A fitted model's guesses (not first-principles results).

ML-r²SCAN predicts that the (021) surface of LaMgFe2Al7 in Pbam has a surface energy of 1.4 J m⁻².
ML-r²SCAN gives the (010) surface of MnRhSn in Cmcm an E$_{vac}$ − E$_F$ of 4.4 eV.
ML-r²SCAN gives TbVO$_4$ (terbium vanadate) in I4$_1$/amd a m$_e$* of 1.2 mₑ.
ML-r²SCAN gives SrAgAu in P-1 an intraband plasma frequency of 4.0 eV.